## Ba4Ru6O19 (I23)
ML-r²SCAN results
remark: without LO-TO splitting
ω_max(Γ): 719 cm⁻¹

## Y2Mg3P4 (R-3m)
ML-r²SCAN+rVV10 results
remark: without LO-TO splitting
ω_max(Γ): 373 cm⁻¹

## ScIn(AsO4)2 (I-4m2)
ML-r²SCAN results
remark: without LO-TO splitting
ω_max(Γ): 914 cm⁻¹

## Ba2Sr4Cl6O3 (Ibam)
ML-r²SCAN+U results
remark: without LO-TO splitting
ω_max(Γ): 477 cm⁻¹

## ZrGeSSe3 (Cmc2_1)
ML-r²SCAN+rVV10 results
remark: without LO-TO splitting
ω_max(Γ): 391 cm⁻¹

## Sr2GaGe2BiO9 (Cmc2_1)
ML-r²SCAN results
remark: without LO-TO splitting
ω_max(Γ): 850 cm⁻¹

## PbZrCl6 (C2/m)
ML-r²SCAN+rVV10 results
remark: without LO-TO splitting
ω_max(Γ): 324 cm⁻¹

## Li8ZrW6N12 (C2/m)
ML-r²SCAN results
remark: without LO-TO splitting
ω_max(Γ): 781 cm⁻¹

## TiGePO6 (P42nm)
ML-r²SCAN+U results
remark: without LO-TO splitting
ω_max(Γ): 943 cm⁻¹

## Li2ZrSi2O7 (P-1)
ML-r²SCAN results
remark: without LO-TO splitting
ω_max(Γ): 1086 cm⁻¹

## BaSr2AcInS6 (P4_2/mmc)
ML-r²SCAN+rVV10 results
remark: without LO-TO splitting
ω_max(Γ): 345 cm⁻¹

## KAgScS3 (I-4m2)
ML-r²SCAN results
remark: without LO-TO splitting
ω_max(Γ): 350 cm⁻¹

## Ba2CuCO5 (C2/m)
ML-r²SCANh results
remark: without LO-TO splitting
ω_max(Γ): 1360 cm⁻¹

## RbV3O6(TeO3)2 (Pbcm)
ML-r²SCANh results
remark: without LO-TO splitting
ω_max(Γ): 1034 cm⁻¹

## Sr23Ca9O32 (P4/mmm)
ML-r²SCAN results
remark: without LO-TO splitting
ω_max(Γ): 512 cm⁻¹

## ZnRh2O4 (I41/amd)
ML-r²SCAN results
remark: without LO-TO splitting
ω_max(Γ): 630 cm⁻¹

## Ba2ErV3O11 (P21/c)
ML-r²SCAN results
remark: without LO-TO splitting
ω_max(Γ): 958 cm⁻¹

## TlPbCrCl6 (P312)
ML-r²SCAN+U results
remark: without LO-TO splitting
ω_max(Γ): 313 cm⁻¹

## NaGaBr4 (P212121)
ML-r²SCAN+rVV10 results
remark: without LO-TO splitting
ω_max(Γ): 281 cm⁻¹

## cubic Mn3B7O13Cl
ML-r²SCAN+U results
remark: without LO-TO splitting
ω_max(Γ): 1234 cm⁻¹

## Mg3Rh2H12 (P-3)
ML-r²SCAN results
remark: without LO-TO splitting
ω_max(Γ): 2209 cm⁻¹

## Pr6FeSi6S22 (P2_1/c)
ML-r²SCAN+rVV10 results
remark: without LO-TO splitting
ω_max(Γ): 609 cm⁻¹

## ZnSnSbP (P4/nmm)
ML-r²SCAN+rVV10 results
remark: without LO-TO splitting
ω_max(Γ): 313 cm⁻¹

## Bi2NiO4 (C2/m)
ML-r²SCAN results
remark: without LO-TO splitting
ω_max(Γ): 560 cm⁻¹

## CuHfTe2 (I-42d)
ML-HSE06+D3 results
remark: without LO-TO splitting
ω_max(Γ): 195 cm⁻¹

## NaClO4 (sodium perchlorate) (Pca2_1)
ML-r²SCAN results
remark: without LO-TO splitting
ω_max(Γ): 1189 cm⁻¹

## Rb5CuAs2 (P6_3/mmc)
ML-r²SCAN+rVV10 results
remark: without LO-TO splitting
ω_max(Γ): 276 cm⁻¹

## Li7ScGe3IN7 (P2_1/m)
ML-r²SCAN results
remark: without LO-TO splitting
ω_max(Γ): 812 cm⁻¹

## In2Sn2Te5 (P-3m1)
ML-r²SCAN+rVV10 results
remark: without LO-TO splitting
ω_max(Γ): 158 cm⁻¹

## C12H14Br2N2PdS (P-1)
ML-r²SCAN+rVV10 results
remark: without LO-TO splitting
ω_max(Γ): 3193 cm⁻¹

## KTa3Mn3Te3Se8 (I4mm)
ML-r²SCAN results
remark: without LO-TO splitting
ω_max(Γ): 265 cm⁻¹

## Ti3Mn3Cu2NiSn2 (Cm)
ML-r²SCAN results
remark: without LO-TO splitting
ω_max(Γ): 272 cm⁻¹